Wherever a method is named below, the value is a machine-learned estimate of what it would give, not a calculation or measurement. Some random noise has been added.

The ML-estimated HSE06 result for the pair binding strength (energy by which the neutral pair lies below its separate neutral constituents) of a pair of adjacent defects in bulk 2H-WSe2 comprising In substituting for W and the Zr_i defect is about 2.40 eV.
The ML-estimated HSE06 value of the pair binding energy (neutral charge states, negative if unbound) for substitutional Bi on the O site directly beside Au occupying one Ge site in GeO2 (P3121) is 4.6 eV.
As for Sb occupying one O site in the first coordination shell of the Sb_O substitutional defect in θ-Al2O3, the defect-pair binding energy (all species neutral, positive for attraction) with ML-estimated HSE06 comes out at about 0.32 eV.
For the 1NN complex of the Ta interstitial with one H atom in an interstitial position in ZnS (remark: all defects neutral), the pairwise binding energy expected from ML-estimated HSE06 is about 2.4 eV.
With the ML-estimated HSE06 functional, the binding energy (neutral pair relative to its separate neutral parts, positive if bound) for monolayer MoS2 with one Li atom adsorbed on the sheet sitting right next to Se on the S sublattice works out to 0.6 eV.
For Cd substituting for Hf next to substitutional N on the O site in polar orthorhombic HfO2, ML-estimated HSE06 gives the neutral-pair binding energy (positive when the pair is more stable than its separate neutral parts) as 0.1 eV.
Entry for the Mn_i defect and interstitial Fe side by side in SrTiO3: ML-estimated HSE06 defect-pair binding energy (all species neutral, positive for attraction) = 1.3 eV.
For reference, the ML-estimated HSE06 association energy (energy released on pairing, with all species neutral) for substitutional La on the C site and a substitutional Ru atom on neighbouring sites in C is about 0.0 eV.
